# Approximate values from a learned model for possibly hypothetical materials

formula & space group & case & method & remark & result \\
\hline
Ni3VTa2 & #123 & - & ML-r2SCAN & - & plasma energy ħω_p 4.6 eV \\
ZrAgSbO5 & #15 & Cr substitutional on Sb (CrSb), in the growth that favours it most & ML-r2SCAN with HSE06 band edges & further charges may be stable & ΔH_f (E_F = E_VBM + E_g/2) 1.5 eV \\
layered perovskite TiLaNaO4 & - & - & ML-r2SCAN & without LO-TO splitting & highest Γ-point phonon frequency 866 cm-1 \\
TlNbOBr4 & C2 & Sn on Tl's site & ML-r2SCAN with HSE06 band edges & further charges may be stable & (+/0) donor level above the valence band 1.6 eV \\
Ba0.5Sr0.5Zr0.25Hf0.75O3/Y0.5Bi0.5Ga0.75Lu0.25O3, strained to LaInO3 (001) & - & - & an ML model of a dielectric-dependent hybrid + SOC & this method failed a lab check & conduction band lineup (Y0.5Bi0.5Ga0.75Lu0.25O3 measured from Ba0.5Sr0.5Zr0.25Hf0.75O3) -0.7 eV \\
K2NaCl2F2 & Cmce & - & ML-r2SCAN & - & average electron effective mass 6 m0 \\
MnTeO3 & Pnma & (001) surface & ML-r2SCAN+U & - & VBM depth below vacuum 5.3 eV \\
Co(0001)–SnO monolayer interface & - & - & ML-r2SCAN+rVV10 & - & W_ad (unrelaxed) 1.6 J/m^2 \\